- TiB2/GaAs(110) interface: ML-DFT-r2SCAN interfacial energy 2.1 J m⁻²
- orthorhombic AlSeF [Pmn21, no. 31]: ML-r2SCAN+rVV10 electron effective mass 0.4 m_0